Machine-learning estimates for known or invented materials (not calculations).

We ran ML-r²SCAN on LaNi₂P₂ (I4/mmm, #139) and found that its stiffness coefficient c66 is 50.7 GPa. When Sr₆Y₃Hf₃Sb₂Se₁₂ (P2/m, #10) is calculated with ML-r²SCAN+rVV10, the imaginary part of the interband dielectric function at 0.75 eV is 7.2. We ran ML-r²SCAN on Hf3Ge2Pd (Immm) and found that its unscreened free-carrier plasma energy ħω_p is 3.25 eV. We ran ML-r²SCAN on Sc4P3S (Cmmm) and found that its DOS(EF) is 0.219 per eV per atom.